Estimated by a model fitted to DFT

We ran ML-r²SCAN+rVV10 on V3S(110) grown on Rb2TeCl6(100) (remark: this method failed a lab check: work of separation) and found that its work of separation is 0.45 J/m².

We ran ML-r²SCAN+rVV10 on Ti3AlN(100) grown on Bi(01-12) and found that its work of separation is 1.74 J/m².

When Tl(0001)/WC-terminated ζ-Fe2N-structured W2C(110) is calculated with ML-r²SCAN+rVV10 (remark: this method has passed no lab check, and failed one on pairs that react), the work of separation is 1.73 J/m².

When Fm-3m LaMg3(110) on R-3m PtCoO2(01-12) is calculated with ML-r²SCAN+rVV10, the work of separation is 3.11 J/m².

When I41md NbP(001) on P63/mmc RhTe(10-10) is calculated with ML-r²SCAN+rVV10, the work of separation is 2.67 J/m².

We ran ML-r²SCAN+rVV10 on AuSn(0001) grown on Ta2C(0001) and found that its work of separation is 3.48 J/m².

When Ta3B2(100) grown on TiSe(10-10) is calculated with ML-r²SCAN+rVV10, the work of separation is 2.34 J/m².

We ran ML-r²SCAN+rVV10 on NdGa2(10-12) grown on LaSe(100) and found that its work of separation is 1.48 J/m².

When CuPd(110)/HfO2(210) (polar orthorhombic hafnia type) is calculated with ML-r²SCAN+rVV10 (remark: this method failed a lab check: a work of adhesion's change between two substrates), the work of separation is 1.34 J/m².

We ran ML-r²SCAN+rVV10 on Cu2ZnSnSe4(001) grown on orthorhombic BaTiO3(100) and found that its work of separation is 1.13 J/m².

We ran ML-r²SCAN+rVV10 on AlInAs2(112) [zincblende (110)] grown on SrZnO2(001) and found that its work of separation is 1.69 J/m².

We ran ML-r²SCAN+rVV10 on Cs(110) grown on ZrMo2(110) and found that its work of separation is 0.89 J/m².

When Ta(110)/FeSi-structured CoSi(001) is calculated with ML-r²SCAN+rVV10 (remark: this method has passed no lab check, and failed one on pairs that react), the work of separation is 4.6 J/m².

We ran ML-r²SCAN+rVV10 on Pb(111) grown on Mo2C(101) and found that its work of separation is 2.39 J/m².

When Cmc21 WP2(010) on Pnma Cr3C(011) is calculated with ML-r²SCAN+rVV10, the work of separation is 3.79 J/m².

We ran ML-r²SCAN+rVV10 on W2B(211) grown on HgPo(110) and found that its work of separation is 2.33 J/m².